Within ML-r2SCAN meta-GGA, V2Sn in I4/mcm, No. 140 is found to have a predicted band-gap energy of 0.0 eV. Within ML-r2SCAN+rVV10, CuGaSb4 in Pm, No. 6 is found to have a predicted band-gap energy of 0.0 eV. Cs2NaTlSe2 in Ibam, No. 72 was studied in ML-r2SCAN+rVV10, where its predicted band-gap energy equals 1.9 eV. Sc3Pd4Al2 in P-3m1, No. 164 was studied in ML-r2SCAN meta-GGA, where its predicted band-gap energy equals 0.0 eV. Within ML-r2SCAN+rVV10, Y2ZrO3(O2)2 in Cmc21, No. 36 is found to have a predicted band-gap energy of 3.2 eV. Ta4NiRh5 in P4/mmm, No. 123 was studied in ML-r2SCAN meta-GGA, where its predicted band-gap energy equals 0.0 eV. Ca2Ni2Cu in Immm, No. 71 was studied in ML-r2SCAN meta-GGA, where its predicted band-gap energy equals 0.0 eV. Within ML-r2SCAN meta-GGA, Zr3Mo3B2CN3 in Amm2 is found to have a predicted band-gap energy of 0.0 eV. Zr21In7Ga7OsO3 in P63/mmc, No. 194 was studied in ML-r2SCAN+rVV10, where its predicted band-gap energy equals 0.0 eV. CoZr3U2Re6 in P21/m, No. 11 was studied in ML-r2SCAN meta-GGA, where its predicted band-gap energy equals 0.0 eV. La8Bi2Pd3Au2 in P-6m2, No. 187 was studied in ML-r2SCAN+rVV10, where its predicted band-gap energy equals 0.0 eV. Within ML-r2SCAN+rVV10, PCl2F in Pnma, No. 62 is found to have a predicted band-gap energy of 4.5 eV.